Surrogate-model predictions for possibly hypothetical materials.

Calculations on Ni on Al's site in Cu2Al2Se3S (C2) with an ML model of the study of a defect (r2SCAN, against HSE06's band edges) (remark: further charges may be stable) yield a defect's formation energy in mid-gap, under the growth that favours it of 0.16 eV.
Calculations on Y on Mg's site in MgCd3S4 (P-43m) (in the growth that favours it most) with ML-r2SCAN+rVV10 with HSE06 band edges (remark: further charges may be stable) yield a formation energy with Fermi level in mid gap of 0.30 eV.
Calculations on an Ag interstitial in O₈SiTi₃ (P-43m, No. 215) with an ML model of the study of a defect (r2SCAN, against HSE06's band edges) (remark: further charges may be stable) yield a defect's formation energy in mid-gap, under the growth that favours it of 5.09 eV.
Calculations on Mg on La's site in BaLaBi2As3Se3 (P21/c) with an ML model of the study of a defect (r2SCAN+rVV10, against HSE06's band edges, with one trapped carrier's self-interaction removed) (remark: further charges may be stable) yield a defect's formation energy in mid-gap, under the growth that favours it of 0.99 eV.
With an ML model of the study of a defect (r2SCAN, against HSE06's band edges, with one trapped carrier's self-interaction removed), we obtain for a Zn-on-Cu substitution in CuNdS₂ (P2₁/c, No. 14) (remark: further charges may be stable) a defect's formation energy in mid-gap, under the growth that favours it of 0.64 eV.
With ML-r2SCAN with HSE06 band edges, we obtain for the Zr self-interstitial in cubic OSZr (under the most favorable growth conditions for the defect) (remark: further charges may be stable) a formation energy with Fermi level in mid gap of 4.83 eV.
Calculations on a Ca-on-In substitution in In₂O₉Sc₄ (P-3c1, No. 165) (under the most favorable growth conditions for the defect) with ML-r2SCAN with HSE06 band edges (remark: further charges may be stable) yield a formation energy with Fermi level in mid gap of 0.07 eV.
With ML-r2SCAN with HSE06 band edges, we obtain for interstitial H in La2SiO5 (P21/c) (in the growth that favours it most) (remark: further charges may be stable) a formation energy with Fermi level in mid gap of 1.06 eV.
Calculations on an At-on-O substitution in GeO₇Ta₂ (Ibam, No. 72) (under the most favorable growth conditions for the defect) with ML-r2SCAN with HSE06 band edges (remark: further charges may be stable) yield a formation energy with Fermi level in mid gap of 2.08 eV.
With ML-r2SCAN+rVV10 with HSE06 band edges, we obtain for N on As's site in Ba2GeAs2 (P21/c) (in the growth that favours it most) (remark: further charges may be stable) a formation energy with Fermi level in mid gap of 1.58 eV.
Calculations on F vacancy in Fr2LiGaF6 (P-3m1) (in the growth that favours it most) with ML-r2SCAN with HSE06 band edges (remark: further charges may be stable) yield a formation energy with Fermi level in mid gap of -0.13 eV.
Calculations on a Tb-on-Sr substitution in O₈P₂Sr₃ (R-3m, No. 166) (under the most favorable growth conditions for the defect) with ML-r2SCAN with HSE06 band edges (remark: further charges may be stable) yield a formation energy with Fermi level in mid gap of 0.38 eV.
Calculations on a missing Y atom in GaMoO₆Y (P-31c, No. 163) (under the most favorable growth conditions for the defect) with ML-r2SCAN with HSE06 band edges (remark: further charges may be stable) yield a formation energy with Fermi level in mid gap of 4.30 eV.
With ML-r2SCAN with HSE06 band edges, we obtain for N on S's site in Cu2HgSiTe2S2 (C2) (in the growth that favours it most) (remark: further charges may be stable) a formation energy with Fermi level in mid gap of 2.83 eV.
Calculations on a Sb-on-Si substitution in high-BaO₅Si₂ (under the most favorable growth conditions for the defect) with ML-r2SCAN with HSE06 band edges (remark: further charges may be stable) yield a formation energy with Fermi level in mid gap of 1.57 eV.
With ML-r2SCAN with HSE06 band edges, we obtain for a missing O atom in BiCsO₂ (C2/c, No. 15) (under the most favorable growth conditions for the defect) (remark: further charges may be stable) a formation energy with Fermi level in mid gap of 0.72 eV.
Calculations on F on O's site in LaGaO3 (R-3c) (in the growth that favours it most) with ML-r2SCAN with HSE06 band edges (remark: further charges may be stable) yield a formation energy with Fermi level in mid gap of 0.16 eV.
With ML-r2SCAN with HSE06 band edges, we obtain for Ga vacancy in Ga4SnS7 (Pc) (in the growth that favours it most) (remark: further charges may be stable) a formation energy with Fermi level in mid gap of 1.46 eV.
With ML-r2SCAN with HSE06 band edges, we obtain for the Ge self-interstitial in F₁₂GeLi₂Na₂Si (P-1, No. 2) (under the most favorable growth conditions for the defect) (remark: further charges may be stable) a formation energy with Fermi level in mid gap of 3.01 eV.
With an ML model of the study of a defect (r2SCAN+rVV10, against HSE06's band edges), we obtain for an Ag interstitial in As₂PdSr₃ (Pnma, No. 62) (remark: further charges may be stable) a defect's formation energy in mid-gap, under the growth that favours it of 1.57 eV.
With ML-r2SCAN+rVV10 with HSE06 band edges, we obtain for Al on Sn's site in SnSe2 (P-3m1) (in the growth that favours it most) (remark: further charges may be stable) a formation energy with Fermi level in mid gap of 0.63 eV.
With ML-r2SCAN with HSE06 band edges, we obtain for Cs on Al's site in CsNa2AlO3 (C2/m) (in the growth that favours it most) (remark: further charges may be stable) a formation energy with Fermi level in mid gap of 3.24 eV.
Calculations on a missing Se atom in BaSe₂ (P6₃/mmc, No. 194) (under the most favorable growth conditions for the defect) with ML-r2SCAN with HSE06 band edges (remark: further charges may be stable) yield a formation energy with Fermi level in mid gap of 0.71 eV.
Calculations on a S-on-Ge antisite defect in Fe₂Ge₃S₁₂Sb₄ (Pnma, No. 62) (under the most favorable growth conditions for the defect) with ML-r2SCAN with HSE06 band edges (remark: further charges may be stable) yield a formation energy with Fermi level in mid gap of 1.67 eV.